Estimated by a model fitted to DFT

{"formula": "bcc niobium", "case": "Al–vacancy pair moving on the Nb sublattice", "xc": "surrogate r2SCAN meta-GGA", "migration barrier [eV]": 1}
{"formula": "wurtzite aluminum nitride", "case": "As–vacancy pair moving on the N sublattice, +3 charge state", "xc": "estimated r2SCAN meta-GGA", "migration barrier [eV]": 3.55}
{"formula": "ordered zincblende SiGe", "case": "Ta_i migration, +3 charge state", "xc": "ML-r2SCAN meta-GGA", "migration barrier [eV]": 1.88}
{"formula": "monoclinic zirconia", "case": "Si–vacancy pair moving on the O sublattice, neutral", "xc": "ML-HSE06 hybrid DFT", "migration barrier [eV]": 2.64}